ML-HSEsol predicts that Ag2Hg3Al2S2Cl6 (space group P-1) has a total magnetic moment per atom of 0.000 μB per atom. ML-r²SCAN gives Ba7SrTa32O88 (space group P312) (at 300 K) a lattice thermal diffusivity of 0.91 mm²/s. ML-r²SCAN+rVV10 predicts that a cubic MgSe(100)/cubic Si(111) stack, lattice match 2 has a closest atomic contact across the interface of 2.48 angstrom. ML-r²SCAN predicts that GdO$_4$Sb (space group #15) has a lattice contribution to the static dielectric constant of 10.5. ML-r²SCAN+rVV10 with HSE06 band edges predicts that P2/c NiWO4(120) on Fm-3m CaO(100) has a conduction band lineup (film measured from the substrate) of -1.94 eV. ML-r²SCAN shifted to the HSE06 gap predicts that Rb$_2$ZrF$_7$ (rubidium zirconium fluoride) (space group #15) has a refractive index n (λ → ∞) of 1.548. ML-r²SCAN predicts that intermetallic La$_8$Cu$_8$Ni$_9$Ag$_3$ (space group #12) has an E$_{coh}$ of 4.27 eV/atom. ML-r²SCAN gives IrRu2Pt9Pb12 (space group R3m) a DOS at E$_F$ of 0.448 per eV per atom.